Approximate values from a learned model for real and hypothetical materials

Sc3InSe6 [P1], In on Se's site by ML-DFT-HSE06 (remark: further charges may be stable) -> (0/-) defect level above the top of the valence band 1.52 eV
Ac2Ge4Bi6S15O5 [P-1] by ML-DFT-r2SCAN -> compression modulus 39.6 GPa
HfThZr<sub>2</sub>N<sub>2</sub>O<sub>5</sub> [P-42m], Cu interstitial (Cu<sub>i</sub>) by an ML model of the study of a defect (r2SCAN, against HSE06's band edges) (remark: further charges may be stable) -> ΔE<sub>f</sub> of the defect at midgap under optimal growth conditions for its formation 2.77 eV
In<sub>0.25</sub>Al<sub>0.125</sub>Ga<sub>0.625</sub>As–GaAsP (62.5% P) heterointerface (substrate: InP(001)) by ML-HSE06 with spin–orbit coupling (remark: this method failed a lab check) -> conduction band offset of GaAs<sub>0.375</sub>P<sub>0.625</sub> with respect to In<sub>0.25</sub>Al<sub>0.125</sub>Ga<sub>0.625</sub>As 0.25 eV
double perovskite NaLaFeWO<sub>6</sub>, single Na ↔ La site swap, charge: 0 by ML-r2SCAN+U -> formation energy of a close antisite pair 0.82 eV
ZrUTa<sub>4</sub>NiC<sub>5</sub> [Pm], neutral Ta vacancy (V<sub>Ta</sub>), Ta-rich by ML-DFT-r2SCAN -> formation enthalpy 4.26 eV
interface between ruthenium(0001) and molybdenum diboride (10−14) by ML-r2SCAN+rVV10 (remark: this method failed a lab check) -> work of interfacial separation per unit area 4.40 J m-2
ZnAl<sub>2</sub>GeN<sub>4</sub> [I-42m] by ML-r2SCAN+rVV10 -> compression modulus 204 GPa
orthorhombic Cu<sub>3</sub>Sn(021) on orthorhombic disilicon dinitride oxide (110) by ML-r2SCAN+rVV10 with HSE06 band edges (remark: this method failed a lab check) -> Φ<sub>Bn</sub> 4.22 eV
beta-AgGaO<sub>2</sub> by ML-r2SCAN+rVV10 -> elastic shear modulus 19.2 GPa
Tl<sub>2</sub>HfTe<sub>3</sub> [P2<sub>1</sub>/m] by ML-DFT-r2SCAN (remark: without LO-TO splitting) -> highest Γ-point phonon frequency 164 cm⁻¹
O4TaTb [No. 13] by ML-r2SCAN+rVV10 (remark: 4f levels left out) -> predicted electronic band gap 4.57 eV
K8Na8Bi7RhCl40 [P-1] by ML-HSEsol -> predicted electronic band gap 3.52 eV
Zr3CoN [P-1] by ML-DFT-r2SCAN -> elastic shear modulus 70 GPa
Y<sub>2</sub>TaTiBRh<sub>5</sub> [P4/mbm] by ML-DFT-r2SCAN -> formation energy per atom -0.75 eV atom⁻¹
NbCu<sub>5</sub>In<sub>2</sub> [P4/mmm] by ML-DFT-r2SCAN -> predicted electronic band gap 0.00 eV
YScH<sub>2</sub>O<sub>2</sub> [I-42d], (110) slab by ML-DFT-PBEsol -> γ<sub>surf</sub> 0.96 J m-2
Ta<sub>6</sub>MoPt [I4/mmm], (001) slab by ML-DFT-r2SCAN -> E<sub>vac</sub> − E<sub>F</sub> 4.00 eV
interface between gold(001) and lithium gallate (010) by ML-r2SCAN+rVV10 with HSE06 band edges -> Φ<sub>Bn</sub> 2.20 eV
amorphous Ge29Ga10Te61 by ML-r2SCAN+D3 (remark: a learned potential made the glass) -> predicted energy gap excluding band tails 0.96 eV
Ca<sub>6</sub>Sc<sub>2</sub>Sb<sub>3</sub>Br<sub>9</sub> [Amm2] by ML-DFT-r2SCAN -> electronic contribution to the dielectric constant from r2SCAN 5.49
BaIrAs<sub>2</sub> [Cmcm], (150) slab by ML-r2SCAN+rVV10 -> γ<sub>surf</sub> 0.84 J m-2
ZnPdRh<sub>2</sub> [Fm-3m] by ML-DFT-r2SCAN (remark: without LO-TO splitting) -> highest Γ-point phonon frequency 217 cm⁻¹
amorphous Si93Mg7 oxynitride with 41% N by ML-r2SCAN+rVV10 (remark: a learned potential made the glass) -> formation energy -2.08 eV atom⁻¹